1. interface between Rh$_{2}$Si and ZnO(000$\bar{1}$): ML-r²SCAN interface energy per unit area 0.9 J m⁻²
2. interface of GaAs$_{0.4375}$Sb$_{0.5625}$ with AlAs$_{0.1875}$Sb$_{0.8125}$, (110) orientation, at the in-plane lattice constant of Zn$_{0.3125}$Cd$_{0.6875}$Se: ML-HSE06 + spin-orbit coupling (remark: this method failed a lab check) CBO (AlAs$_{0.1875}$Sb$_{0.8125}$ relative to GaAs$_{0.4375}$Sb$_{0.5625}$) 0.5 eV